{"formula": "SmBi2O4Br", "sg": "P4/mmm", "case": "Mg on Sm's site", "xc": "an ML model of the study of a defect (r2SCAN, against HSE06's band edges, with one trapped carrier's self-interaction removed)", "remark": "further charges may be stable", "defect's formation energy in mid-gap, under the growth that favours it [eV]": 1.56}
{"formula": "As1 Cd1 P1 Si1", "sg": "I212121, orthorhombic", "case": "H at an interstitial site (H(i)), in the growth that favours it most", "xc": "ML-r2SCAN with HSE06 band edges", "remark": "further charges may be stable", "formation energy with Fermi level in mid gap [eV]": 1.57}
{"formula": "S3 Sc1 Y1", "sg": "C2/m, monoclinic", "case": "Y self-interstitial (Y(i)), in the growth that favours it most", "xc": "ML-r2SCAN+rVV10 with HSE06 band edges", "remark": "further charges may be stable", "formation energy with Fermi level in mid gap [eV]": -1.37}
{"formula": "S1 Se16 Sr20 Te3", "sg": "Immm, orthorhombic", "case": "Li replacing Sr (LiSr), in the growth that favours it most", "xc": "ML-r2SCAN+rVV10 with HSE06 band edges", "remark": "further charges may be stable", "formation energy with Fermi level in mid gap [eV]": 0.37}
{"formula": "BeInBO4", "sg": "Cmcm", "case": "As on B's site, in the growth that favours it most", "xc": "ML-r2SCAN with HSE06 band edges", "remark": "further charges may be stable", "formation energy with Fermi level in mid gap [eV]": 2.10}
{"formula": "InSbSe", "sg": "Pm", "case": "F on Se's site, in the growth that favours it most", "xc": "ML-r2SCAN+rVV10 with HSE06 band edges", "remark": "further charges may be stable", "formation energy with Fermi level in mid gap [eV]": 1.33}
{"formula": "Ag1 Al1 Mg2 Se4", "sg": "I-42m, tetragonal", "case": "Si replacing Al (SiAl), in the growth that favours it most", "xc": "ML-r2SCAN with HSE06 band edges", "remark": "further charges may be stable", "formation energy with Fermi level in mid gap [eV]": 0.62}
{"formula": "Ca1 Mn2 O4", "sg": "Pbcm, orthorhombic", "case": "Ga replacing Ca (GaCa)", "xc": "an ML model of the study of a defect (r2SCAN, against HSE06's band edges, with one trapped carrier's self-interaction removed)", "remark": "further charges may be stable", "defect's formation energy in mid-gap, under the growth that favours it [eV]": 1.44}
{"formula": "Cu2 S3 Tl2", "sg": "Pnma, orthorhombic", "case": "Mg at an interstitial site (Mg(i))", "xc": "an ML model of the study of a defect (r2SCAN+rVV10, against HSE06's band edges)", "remark": "further charges may be stable", "defect's formation energy in mid-gap, under the growth that favours it [eV]": 2.08}
{"formula": "Ge1 Hf3 O8", "sg": "I-42m, tetragonal", "case": "H at an interstitial site (H(i))", "xc": "an ML model of the study of a defect (r2SCAN, against HSE06's band edges)", "remark": "further charges may be stable", "defect's formation energy in mid-gap, under the growth that favours it [eV]": 1.46}
{"formula": "O6 Pt2 Te1", "sg": "P31m, trigonal", "case": "vacant Te site (VTe), in the growth that favours it most", "xc": "ML-r2SCAN with HSE06 band edges", "remark": "further charges may be stable", "formation energy with Fermi level in mid gap [eV]": 3.70}
{"formula": "Sr2CaSnS4", "sg": "P2/m", "case": "Sr vacancy, in the growth that favours it most", "xc": "ML-r2SCAN with HSE06 band edges", "remark": "further charges may be stable", "formation energy with Fermi level in mid gap [eV]": -0.57}